Estimated by a model fitted to DFT

Si-I, S_Si substitution paired with a Mn atom at an interstitial site / estimated HSE06 / binding energy of the neutral pair: 1.5 eV
θ-Al2O3, substitutional P on the Al site paired with C occupying one Al site at nearest-neighbour distance / ML-predicted HSE06 / fixed-charge binding energy for C_Al(-1) + P_Al(0) → C_Al–P_Al(-1): 1.69 eV
alpha-quartz SiO2 (P3221), Lu-on-Si substitution and the N interstitial on neighbouring sites / ML-estimated HSE06 / charge-conserving binding energy for Lu_Si(0) + N_i(+1) → Lu_Si–N_i(+1): 2.09 eV
HfO2 (Pca21), interstitial Be and a single Ta atom replacing Hf side by side / surrogate HSE06 (remark: shallow levels aren't counted) / transition level above valence band (-1/-2): 5.13 eV
diamond-cubic Ge, boron replacing a germanium atom next to a F_Ge substitution / ML-estimated HSE06 / association energy for B_Ge(-1) + F_Ge(+1) → B_Ge–F_Ge(0): 0.45 eV
wurtzite GaN, Cl_i-F_i complex / ML-HSE06 / fixed-charge binding energy for Cl_i(+1) + F_i(+1) → Cl_i–F_i(+2): 0.53 eV
Au (Fm-3m), vacancy-mediated Re diffusion, fcc, on Au's site, paired with a vacancy of Au / ML-r2SCAN / rate-limiting migration barrier: 1.37 eV
rutile SnO2, complex of Ge at a Sn site and a Nb atom occupying a Sn site / ML-predicted HSE06 / binding energy (positive if they attract) (between neutral defects): 0.08 eV
zinc-blende ZnS (F-43m), Na occupying one Zn site next to substitutional Cl on the S site / ML-predicted HSE06 / binding energy with pair and constituents neutral: 4.24 eV
diamond, first-neighbour pair formed by a vacancy on the C sublattice and Te substituting for C / ML-HSE06 (remark: shallow levels aren't counted) / transition level above valence band (0/-1): 3.17 eV
zinc-blende CdTe (F-43m), single Sn atom replacing Cd as a nearest neighbour of substitutional In on the Cd site / ML-estimated HSE06 / binding energy, neutral complex from neutral partners: 0.15 eV
Hf0.5Zr0.5O2 in hafnia's polar orthorhombic form, with Hf and Zr in alternate (001) planes, Y at a Hf site beside a Li_Zr substitution / estimated HSE06 (remark: shallow levels aren't counted) / transition level above valence band (-1/-2): 1.46 eV